Approximate values: calculated results with some random noise added.

We report the approximate r2SCAN+rVV10 with HSE06 band edges valence band lineup (YF<sub>3</sub> measured from SrS) for the YF<sub>3</sub>(010) (Pnma)/SrS(100) (Fm-3m) heterointerface as about -6.03 eV.
For the relative energy of the most stable configuration found at 4.36 Å separation (q = +1, closest pair set to zero) of a Ge-on-Si substitution neighboring an As-on-Si substitution in 4H-SiC, approximate DFT-r2SCAN yields 0.0 eV.
With exchange and correlation described by approximate DFT-r2SCAN, the segregation energy at the most favorable site for Au in Pt at 500 K is about 0.0 eV.
[approximate r2SCAN with hybrid band edges] The hole barrier height for an a-La<sub>0.7</sub>Nb<sub>0.3</sub>O<sub>1.8</sub> gate dielectric on 1L MoS<sub>2</sub> (remark: a learned potential made the glass; this method failed its lab check) is 0.1 eV.
Note on the SrGa<sub>4</sub>(101) (I4/mmm)/Ge<sub>2</sub>Sb<sub>2</sub>Te<sub>5</sub>(0001) (P-3m1) contact (remark: this method failed a lab check: a barrier's change between two metals on one substrate): E<sub>c</sub> − E<sub>F</sub> at the interface with approximate r2SCAN+rVV10 with HSE06 band edges is 0.15 eV.
We consider the interface between NiSi and Si(111), with Sc segregation (remark: this method failed its lab check), for which the approximate r2SCAN with HSE06 band edges E<sub>c</sub> − E<sub>F</sub> at the interface is about 0.54 eV.
The approximate DFT-r2SCAN prediction for the metastable (+/0) level relative to the valence band maximum of a S-on-O substitution neighboring a S-on-O substitution in wurtzite ZnO (P6<sub>3</sub>mc, no. 186) is about -0.20 eV.
Note on a substitutional Zn atom neighboring a substitutional P atom in Si-I (remark: at or just beyond a band edge in HSE06): (+/0) level's depth below the conduction band minimum with approximate DFT-HSE06 is 1.4 eV.
Note on a Zn vacancy defect neighboring a Na-on-Zn substitution in zinc-blende ZnS (F-43m, no. 216) (remark: Na_Zn–v_Zn can rearrange into a lower defect): metastable (2-/3-) level relative to the valence band maximum with approximate DFT-HSE06 is 1.77 eV.
Here the binding energy (energy released on pairing) for neutral defects for C on P's site next to P on In's site in zinc-blende InP (F-43m) is given by approximate DFT-HSE06 as 1.66 eV.
Entry for a N-on-O substitution neighboring a Mg-on-Ti substitution in anatase TiO<sub>2</sub> (I4<sub>1</sub>/amd, no. 141) (remark: Mg_Ti–N_O(+5) has rearranged away from the named sites; Mg_Ti–N_O(+5) may not be converged): approximate DFT-r2SCAN metastable (5+/4+) level relative to the valence band maximum = about 2.45 eV.
The approximate r2SCAN with HSE06 band edges prediction for the E<sub>F</sub> − E<sub>v</sub> at the interface of the interface between AgZn and Ge(100) (remark: this method failed its lab check) is about 0.2 eV.
The approximate DFT-r2SCAN prediction for the ideal work of separation with unrelaxed surfaces of a-HfO<sub>2</sub> with a Ni<sub>3</sub>Ga overlayer (remark: a learned potential made the glass) is 1.44 J/m2.
In this work, the migration barrier height along [1 -1 1] for interstitial Na diffusion in garnet Y<sub>3</sub>Al<sub>5</sub>O<sub>12</sub> (+1 charge state) at the approximate DFT-HSE06 level is about 0.2 eV.
Within approximate DFT-HSE06, the binding energy (energy released on pairing) for Al<sub>Si</sub><sup>-</sup> + B<sub>C</sub><sup>-</sup> -> (Al<sub>Si</sub>–B<sub>C</sub>)<sup>2-</sup> for a B-on-C substitution neighboring an Al-on-Si substitution in 4H-SiC comes to -0.98 eV.
